| Compound | Symmetry | Method | Result |
|---|---|---|---|
| ordered Sr0.875Ca0.125Mn2F6 | Pm | ML-HSE06 hybrid DFT | lead of parallel spins over the best other order -12 meV per magnetic atom |
| KPb | I41/acd | ML-r2SCAN meta-GGA | elastic constant (C11) 23 GPa |